A fitted model's guesses for materials that may not exist (not calculations)

We ran ML-HSE06 with spin–orbit coupling on a Zn$_{x}$Cd$_{1-x}$Se (x = 0.25)/In$_{x}$Al$_{1-x}$As (x = 0.4375) heterostructure, strained to InP (001) (remark: this method failed a lab check) and found that its valence band offset of the first layer with respect to the second layer is -0.53 eV. We ran ML-HSE06 with spin–orbit coupling on a GaAs/GaP heterostructure, strained to InP (001) (remark: this method failed a lab check) and found that its valence band offset of the first layer with respect to the second layer is 0.21 eV. We ran ML-HSE06 with spin–orbit coupling on a ZnS/GaAs$_{1-x}$P$_{x}$ (x = 0.75) heterostructure, strained to GaAs (001) (remark: this method failed a lab check) and found that its valence band offset of the first layer with respect to the second layer is -1.13 eV. When an In$_{0.1875}$Ga$_{0.8125}$As$_{0.3125}$Sb$_{0.6875}$/In$_{0.5}$Ga$_{0.5}$As$_{0.3125}$Sb$_{0.6875}$ heterostructure, strained to GaAs$_{0.25}$Sb$_{0.75}$ (110) is calculated with ML-HSE06 with spin–orbit coupling (remark: this method failed a lab check), the valence band offset of the first layer with respect to the second layer is -0.14 eV. We ran ML-HSE06 with spin–orbit coupling on Al0.5625Ga0.4375As/In0.0625Al0.9375As on GaAs(110) (remark: this method failed a lab check) and found that its valence band offset of the first layer with respect to the second layer is 0.17 eV. We ran ML-HSE06 with spin–orbit coupling on an In$_{x}$Ga$_{1-x}$P (x = 0.5625)/In$_{x}$Ga$_{1-x}$P (x = 0.75) heterostructure, strained to Al$_{0.625}$Ga$_{0.375}$P (001) (remark: this method failed a lab check) and found that its valence band offset of the first layer with respect to the second layer is -0.08 eV. When an In$_{x}$Ga$_{1-x}$Sb (x = 0.3125)/In$_{x}$Ga$_{1-x}$Sb (x = 0.1875) heterostructure, strained to GaSb (001) is calculated with ML-HSE06 with spin–orbit coupling (remark: this method failed a lab check), the valence band offset of the first layer with respect to the second layer is 0.04 eV. When a Cd$_{x}$Zn$_{1-x}$O (x = 0.25)/In$_{0.0625}$Al$_{0.5}$Ga$_{0.4375}$N heterostructure, strained to GaN (0001) is calculated with ML-HSE06 with spin–orbit coupling (remark: this method failed a lab check), the valence band offset of the first layer with respect to the second layer is 0.47 eV. When Cd0.4375Mg0.5625S0.5Se0.5/Zn0.375Mg0.625Se0.375Te0.625 on InP(001) is calculated with ML-HSE06 with spin–orbit coupling (remark: this method failed a lab check), the valence band offset of the first layer with respect to the second layer is -1.13 eV. When an Al$_{x}$Ga$_{1-x}$As (x = 0.625)/ZnSe heterostructure, strained to GaAs (001) is calculated with ML-HSE06 with spin–orbit coupling (remark: this method failed a lab check), the valence band offset of the first layer with respect to the second layer is 0.65 eV. We ran ML-HSE06 with spin–orbit coupling on an In$_{x}$Al$_{1-x}$P (x = 0.6875)/AlAs$_{1-x}$Sb$_{x}$ (x = 0.4375) heterostructure, strained to GaP$_{0.5}$Sb$_{0.5}$ (001) (remark: this method failed a lab check) and found that its valence band offset of the first layer with respect to the second layer is -0.66 eV. When a Zn$_{0.375}$Cd$_{0.625}$S$_{0.6875}$Te$_{0.3125}$/InP heterostructure, strained to InP (001) is calculated with ML-HSE06 with spin–orbit coupling (remark: this method failed a lab check), the valence band offset of the first layer with respect to the second layer is -0.04 eV. We ran ML-HSE06 with spin–orbit coupling on ZnS0.9375Se0.0625/Cd0.125Zn0.875Se on Zn0.5Mg0.5S(110) (remark: this method failed a lab check) and found that its valence band offset of the first layer with respect to the second layer is -0.74 eV. When an In$_{0.25}$Ga$_{0.75}$As$_{0.6875}$Sb$_{0.3125}$/Hg$_{x}$Zn$_{1-x}$Te (x = 0.3125) heterostructure, strained to InP (001) is calculated with ML-HSE06 with spin–orbit coupling (remark: this method failed a lab check), the valence band offset of the first layer with respect to the second layer is -0.06 eV. We ran ML-HSE06 with spin–orbit coupling on an Al$_{x}$Ga$_{1-x}$Sb (x = 0.9375)/AlSb heterostructure, strained to AlAs (001) (remark: this method failed a lab check) and found that its valence band offset of the first layer with respect to the second layer is 0.05 eV. We ran ML-HSE06 with spin–orbit coupling on a MgS/CdS$_{1-x}$Te$_{x}$ (x = 0.3125) heterostructure, strained to InP (110) (remark: this method failed a lab check) and found that its valence band offset of the first layer with respect to the second layer is -1.64 eV. We ran ML-HSE06 with spin–orbit coupling on an In$_{x}$Ga$_{1-x}$As (x = 0.1875)/Si$_{1-x}$Ge$_{x}$ (x = 0.53125) heterostructure, strained to Ge (110) (remark: this method failed a lab check) and found that its valence band offset of the first layer with respect to the second layer is -0.14 eV. We ran ML-HSE06 with spin–orbit coupling on a ZnTe/Al$_{0.75}$Ga$_{0.25}$As$_{0.3125}$Sb$_{0.6875}$ heterostructure, strained to ZnTe (001) (remark: this method failed a lab check) and found that its valence band offset of the first layer with respect to the second layer is -0.33 eV. We ran ML-HSE06 with spin–orbit coupling on a Si$_{1-x}$Ge$_{x}$ (x = 0.9375)/Cd$_{x}$Mg$_{1-x}$S (x = 0.25) heterostructure, strained to InP (001) (remark: this method failed a lab check) and found that its valence band offset of the first layer with respect to the second layer is 2.44 eV. We ran ML-HSE06 with spin–orbit coupling on an InAs/In$_{x}$Al$_{1-x}$Sb (x = 0.375) heterostructure, strained to InP (001) (remark: this method failed a lab check) and found that its valence band offset of the first layer with respect to the second layer is -0.60 eV. When an AlAs$_{1-x}$Sb$_{x}$ (x = 0.1875)/Si$_{1-x}$Ge$_{x}$ (x = 0.9375) heterostructure, strained to GaAs (001) is calculated with ML-HSE06 with spin–orbit coupling (remark: this method failed a lab check), the valence band offset of the first layer with respect to the second layer is -0.80 eV. We ran ML-HSE06 with spin–orbit coupling on an In$_{0.8125}$Al$_{0.125}$Ga$_{0.0625}$As/InP heterostructure, strained to GaP (001) (remark: this method failed a lab check) and found that its valence band offset of the first layer with respect to the second layer is 0.54 eV. When an In$_{0.0625}$Al$_{0.0625}$Ga$_{0.875}$P/Al$_{x}$Ga$_{1-x}$P (x = 0.3125) heterostructure, strained to GaAs (001) is calculated with ML-HSE06 with spin–orbit coupling (remark: this method failed a lab check), the valence band offset of the first layer with respect to the second layer is 0.13 eV. When an In$_{0.8125}$Al$_{0.1875}$As$_{0.0625}$P$_{0.9375}$/In$_{x}$Ga$_{1-x}$P (x = 0.4375) heterostructure, strained to In$_{0.25}$Ga$_{0.75}$As (001) is calculated with ML-HSE06 with spin–orbit coupling (remark: this method failed a lab check), the valence band offset of the first layer with respect to the second layer is -0.12 eV.